Surrogate-model predictions (not calculations)

Crystal & Space group & System & Theory & Remark & Result \\
\hline
Ti (titanium) & P6$_{3}$/mmc & Ni as a dilute alloying solute & ML-r2SCAN+rVV10 & - & solution enthalpy referenced to the pure solute element 0.3 eV \\
B$_{20}$Fe$_{61}$Zr$_{19}$ amorphous alloy & - & - & ML-r²SCAN & a learned potential made the glass & formation energy per atom 0.0 eV per atom \\
a-Ta$_{0.58}$La$_{0.25}$Ge$_{0.17}$O$_{2.165}$ & - & - & ML-r2SCAN+rVV10 & a learned potential made the glass & formation energy per atom -3.0 eV per atom \\
Sc7AlO12 & C2/c & interstitial H & ML-r2SCAN with HSE06 band edges & further charges may be stable & ε(+/0) − E$_{v}$ 4.0 eV \\
lead (111) deposited on strontium fluoride (111) & - & - & ML-r2SCAN+rVV10 & this method failed a lab check & ideal work of separation 0.3 J m-2 \\
Pd$_{2}$RhGd$_{2}$ & Amm2 & - & ML-r²SCAN & - & Drude plasma energy ħΩ_p 3.5 eV \\
(001) HgMoTi$_{2}$ surface & P4/mmm & - & ML-r²SCAN & - & surface energy per unit area 1.5 J m-2 \\
Al$_{3}$SnB$_{4}$O$_{12}$ & P$\bar{1}$ & - & ML-r²SCAN & - & enthalpy of formation -2.7 eV per atom \\
SnBa$_{2}$O$_{3}$ & Pnma & - & ML-r²SCAN & without LO-TO splitting & highest phonon wavenumber at q = 0 (without LO–TO splitting) 571 cm^-1 \\
BiY$_{3}$O$_{3}$ & C2/m & substitutional Ga on the Bi site, growth conditions most conducive to defect formation & ML-r2SCAN with HSE06 band edges & further charges may be stable & midgap formation energy -0.1 eV \\
erbium arsenide/AlGaN$_{2}$ (000$\bar{1}$) Schottky contact & - & - & ML-r²SCAN & - & interface energy per unit area 1.6 J m-2 \\
a-Si$_{0.54}$B$_{0.32}$Ba$_{0.14}$O$_{x}$N$_{y}$ (N/(N+O) = 0.48) & - & - & ML-r2SCAN with HSE06's shift & a learned potential made the glass; this method failed a lab check & predicted optical band gap E$_{g}$ from the Tauc plot 4.9 eV \\